We used a machine-learned model to estimate what the named method would give for every value below; these are not calculations or measurements. Some random noise has been added.

Turning to a single O interstitial next to a single W interstitial in zinc-blende ZnTe, the surrogate HSE06 pair binding energy (neutral charge states, negative if unbound) amounts to about 3.73 eV.
For reference, the surrogate HSE06 pair dissociation energy (energy needed to split the neutral pair into isolated neutral defects) for the nearest-neighbour pair of Ag at an interstitial site and La substituting for W in WSe2 (P63/mmc) is 1.7 eV.
For a cluster of one Ge and three C substituted next to a vacancy in silicon (remark: all defects neutral), we find the surrogate HSE06 total vacancy-dopant binding energy to be 1.9 eV.
Method: surrogate r2SCAN; property: relaxed film-substrate work of separation; structure: CoAl(110)/MoB2(01-12) (rhombohedral MoB2 structure) with H at an areal density of 12.4 nm^-2 between film and substrate (remark: not checked against measurements); value: about 1.8 J/m².
With exchange and correlation described by surrogate HSE06, the incremental interstitial binding energy for an interstitial Zr atom trapped by the Al2V complex in germanium (remark: all defects neutral) is 2.2 eV.
We report the surrogate HSE06 defect-defect binding energy for silicon with the F_Si substitutional defect sitting right next to an interstitial Pd atom (remark: all defects neutral) as about 3.0 eV.
The surrogate r2SCAN work of separation (relaxed, with the impurity staying on whichever surface gives the lower energy) for KCl(001) (rock salt structure) coated with Ir(111), with C at a dose of 9.3e14 cm^-2 at the boundary (remark: not checked against measurements) is 0.03 J/m².
Turning to Sc occupying one Zn site paired with an empty O lattice site at nearest-neighbour distance in crystalline InGaZnO4, with Ga and Zn ordered in rows, the surrogate HSE06 association energy (energy released on pairing, with all species neutral) amounts to -0.4 eV.
For a system consisting of a complex of Na on the W sublattice and the S monovacancy at nearest-neighbour separation in bulk 2H-WS2 (remark: all defects neutral), the surrogate HSE06 pairwise binding energy is 2.0 eV.
Surrogate r2SCAN | Zn occupying one Si site in the interfacial region of amorphous Al2Hf2O7/Si(001) (remark: an idealized interface; a learned potential made the glass) | best-site segregation energy | -0.2 eV
Modelling interstitial Cl at the Si(001) face beneath a layer of Ta2B (relaxed from COD 1511330) (remark: an idealized interface) with surrogate r2SCAN, one finds that the segregation energy (minimum dopant energy over interface sites minus its energy within the semiconductor) is -2.5 eV.
For an interstitial Fe atom at the interface of Si(001) with an overlayer of Cr (remark: an idealized interface), surrogate r2SCAN gives the interfacial segregation energy (energy at the preferred interface site, taking the semiconductor interior as zero) as -2.4 eV.
For an overlayer of Ga(010) on rock salt-type NaF(001) with 2.9e14 Ti atoms per square centimetre at the buried interface (remark: this method failed a lab check: a work of adhesion's change between two substrates), we find the surrogate r2SCAN+rVV10 relaxed work of separation to be 0.49 J/m².
Using surrogate HSE06, we find that the neutral binding energy (referenced to the two isolated neutral defects, positive if pairing is favoured) for Ga on a host lattice site and a substitutional Bi atom on neighbouring sites in diamond is about 3.0 eV.
The surrogate HSE06 value of the binding energy for SiGe (F-43m) containing the Sn_Ge substitutional defect and an interstitial Co atom as nearest neighbours (remark: all defects neutral) is 0.44 eV.
The surrogate HSE06 number for the neutral binding energy (referenced to the two isolated neutral defects, positive if pairing is favoured) of the Na_Si substitutional defect and Zr on a host lattice site on neighbouring sites in Si is 2.4 eV.
